Estimated by a model fitted to DFT

Compound & Theory & Remark & Work of separation [J m⁻²] \\
\hline
film of Ti2GaC(0001) [P6_3/mmc] on BaAl2O4(10-10) [P6_322] & ML-r²SCAN+rVV10 & this method failed a lab check: work of separation & 2.43 \\
film of TaAs2(20-1) [C2/m] on NdCd(100) [Pm-3m] & ML-r²SCAN+rVV10 & - & 2.82 \\
film of AlP(100) [F-43m] on Bi2SiO5(110) [Cmc2_1] & ML-r²SCAN+rVV10 & - & 2.14 \\
film of Ru(10-11) [P6_3/mmc] on B(01-12) [R-3m] & ML-r²SCAN+rVV10 & this method failed a lab check: work of separation & 5.09 \\